Estimated by a model fitted to DFT

1. zircon-type hafnium orthosilicate, pair made of a N-for-O substitution and a Co interstitial defect (N_O–Co_i): ML-predicted DFT-HSE06 pair binding energy (N_O′ + Co_i^{••} -> (N_O–Co_i)^{•}, positive = bound) 1.81 eV
2. rhombohedral lithium tantalate, Fe diffusing interstitially, +3 charge state: surrogate DFT-r2SCAN migration barrier 2.13 eV
3. wurtzite gallium(III) nitride, pair made of a Zr-for-Ga substitution and a Ga interstitial (Zr_Ga–Ga_i): ML-predicted DFT-HSE06 pair binding energy (Zr_Ga^{•} + Ga_i^{•} -> (Zr_Ga–Ga_i)^{••}, positive = bound) -0.03 eV
4. h-boron nitride, pair made of a Cd-for-B substitution and an O-for-N substitution (Cd_B–O_N): surrogate DFT-HSE06 pair binding energy (EF = Ev + Eg/2, positive = bound) 3.1 eV